Estimates for ideal, clean interfaces

film of Y2C (0001) on LaH2 (111); ML-estimated r2SCAN+rVV10; separation work 1.41 J/m²
Im-3m Ta(110) on P-3m1 SrMg2Sb2(0001); ML-estimated r2SCAN+rVV10 (remark: this method failed a lab check: work of separation); separation work 1.66 J/m²
film of ZnF2 (110) on TiO2 (110) (P4_2/mnm); ML-estimated r2SCAN+rVV10; separation work 0.44 J/m²
film of ScGe (111) on ZrSi2 (010); ML-estimated r2SCAN+rVV10; separation work 2.38 J/m²
film of Mo2C (010) on W2C (111); ML-estimated r2SCAN+rVV10; separation work 5.12 J/m²
TiN(001) on IrO2(101) (rutile structure); ML-estimated r2SCAN+rVV10 (remark: this method has passed no lab check, and failed one on pairs that react); ideal work of separation (W_sep) 2.82 J/m²
P63/mmc Os(0001) on Pnma PdGe(011); ML-estimated r2SCAN+rVV10; separation work 3.12 J/m²
film of Ca3BN3 (110) on NaBiO3 (0001); ML-estimated r2SCAN+rVV10; separation work 1.26 J/m²
film of Zr (0001) on Fe (100); ML-estimated r2SCAN+rVV10; separation work 4.8 J/m²
I4/mcm Cr5B3(112) on Cmcm SrSn(001); ML-estimated r2SCAN+rVV10; separation work 2.21 J/m²
film of TaIr3 (110) on NbAs (103); ML-estimated r2SCAN+rVV10; separation work 3.77 J/m²
film of Ni3S2 (10-11) on Ni3Sn4 (001); ML-estimated r2SCAN+rVV10; separation work 1.48 J/m²
Pm-3m CsPbF3(100) on R-3m NaHF2(01-12); ML-estimated r2SCAN+rVV10; separation work 0.33 J/m²
film of HoMg (100) on TaIr3 (110); ML-estimated r2SCAN+rVV10; separation work 4.69 J/m²
film of Ta6S (10-1) on GaP (110); ML-estimated r2SCAN+rVV10 (remark: this method failed a lab check: work of separation); separation work 2.36 J/m²
film of Cu (111) on HgCdTe2 (100) [zincblende (110)]; ML-estimated r2SCAN+rVV10 (remark: this method failed a lab check: work of separation); separation work 1.29 J/m²
Pm-3m HoMg(100) on I4/mcm Ta2B(101); ML-estimated r2SCAN+rVV10; separation work 3.35 J/m²
film of Pt3Si (11-1) on AcH2 (111); ML-estimated r2SCAN+rVV10; separation work 2.84 J/m²
film of Ni3Sn4 (100) on ScB2 (10-11); ML-estimated r2SCAN+rVV10; separation work 2.9 J/m²
Fd-3m ZnGa2O4(111) on Pbcn MgNb2O6(100); ML-estimated r2SCAN+rVV10; separation work 3.1 J/m²
film of Sn (110) on WTe2 (001); ML-estimated r2SCAN+rVV10; separation work 0.39 J/m²
film of Al (111) on Ni2Ge (001); ML-estimated r2SCAN+rVV10; separation work 3.85 J/m²
R-3 CaPtF6(01-12) on Pbcn MgNb2O6(100); ML-estimated r2SCAN+rVV10; separation work 0.77 J/m²
film of Ca3GeO (121) on TlCl (110); ML-estimated r2SCAN+rVV10; separation work 1.02 J/m²